# Output of a DFT surrogate for known or invented materials (not simulated directly)

According to ML-r2SCAN, Ba3UO6 (space group C2/m, no. 12) has a hole polaron mass of 6.5 m_e.
According to ML-r2SCAN+rVV10 and r2SCAN, K2GeP2 (space group Ibam, no. 72) has a hole polaron mass of 1.80 m_e.
According to ML-r2SCAN, La4Cu4O4Se3S (space group P4mm, no. 99) has a hole polaron mass of 1.39 m_e.
According to ML-r2SCAN, RhAsO (space group P2_13, no. 198) has a hole polaron mass of 0.66 m_e.
According to ML-r2SCAN+rVV10 and r2SCAN, BaScAgSe3 (space group Cmcm, no. 63) has a hole polaron mass of 0.60 m_e.
At the ML-r2SCAN level, Y2Tc2O7 (space group Fd-3m) shows a hole polaron mass of 3.06 m_e.
At the ML-r2SCAN level, Bi12WSO24 (space group Pmm2, no. 25) shows a hole polaron mass of 7.0 m_e.
According to ML-r2SCAN, BaGa6N8 (space group Ima2, no. 46) has a hole polaron mass of 4.0 m_e.
According to ML-r2SCAN+rVV10 and r2SCAN, TiNI (space group R-3m, no. 166) has a hole polaron mass of 0.59 m_e.
According to ML-r2SCAN, B2O2S (space group Cm, no. 8) has a hole polaron mass of 2.46 m_e.
According to ML-r2SCAN, K2Na6ThTe6 (space group R-3, no. 148) has a hole polaron mass of 3.67 m_e.
At the ML-r2SCAN level, Sr5ZnN4 (space group Pmmn, no. 59) shows a hole polaron mass of 4.2 m_e.
According to ML-r2SCAN, SrLaInO4 (space group P2_1/c, no. 14) has a hole polaron mass of 4.4 m_e.
According to ML-r2SCAN, Tl2(IO3)3 (space group P-1) has a hole polaron mass of 8.2 m_e.
According to ML-r2SCAN+rVV10 and r2SCAN, Ag3VSe2S2 (space group Cmm2, no. 35) has a hole polaron mass of 0.69 m_e.
At the ML-r2SCAN+rVV10 and r2SCAN level, BaIn2Te2S2 (space group Cccm, no. 66) shows a hole polaron mass of 1.01 m_e.
According to ML-r2SCAN, TiOSe (space group P4/nmm) has a hole polaron mass of 0.48 m_e.
According to ML-r2SCAN+rVV10 and r2SCAN, Pb2S3 (space group Cmcm, no. 63) has a hole polaron mass of 0.80 m_e.
At the ML-r2SCAN+rVV10 and r2SCAN level, NaInSeS (space group C222, no. 21) shows a hole polaron mass of 1.03 m_e.
According to ML-r2SCAN+rVV10 and r2SCAN, Ca3BeTe4 (space group I-42m) has a hole polaron mass of 1.07 m_e.
According to ML-r2SCAN, La3CuGeS7 (space group P6_3, no. 173) has a hole polaron mass of 2.15 m_e.
At the ML-r2SCAN+rVV10 and r2SCAN level, Mg8ZrSb2As4O9 (space group P-1) shows a hole polaron mass of 0.91 m_e.
At the ML-r2SCAN+rVV10 and r2SCAN level, NaInP2Se6 (space group P-31c, no. 163) shows a hole polaron mass of 2.15 m_e.
According to ML-r2SCAN, Sc2Al6In14S33 (space group P1, no. 1) has a hole polaron mass of 3.9 m_e.